- Mn₄Zn₅N₁₀ in P2₁2₁2₁: ML-r²SCAN G 59 GPa
- manganese monosilicide/InGaAs₂(001): ML-r²SCAN interfacial energy 2.1 J m-2
- La₁₀Pt₅Bi in P4/nbm: ML-r²SCAN G 15 GPa
- Cs₃B₆F₁₂S₄Br in P6₃mc: ML-r²SCAN static dielectric constant ε_0 4.9
- AgCu₆VMo₅O₂₄(120) slab in P1: ML-r²SCAN surface energy per unit area 0.4 J m-2
- interface of indium phosphide with Al₀.₅Ga₀.₅As₀.₅Sb₀.₅ on GaSb(001): ML-HSE06 + spin-orbit coupling (remark: this method failed a lab check) barrier height for holes going from InP to Al₀.₅Ga₀.₅As₀.₅Sb₀.₅ -0.5 eV
- Ge2ON2 in Cmc21, interstitial H, in the growth that favours it most: ML-r2SCAN with HSE06 band edges (remark: further charges may be stable) midgap formation energy 0.5 eV
- trigonal actinium oxide (0001)/cubic strontium titanate (110) heterostructure: ML-r2SCAN+rVV10 with HSE06 band edges barrier height for holes going from Ac₂O₃ to SrTiO₃ 0.5 eV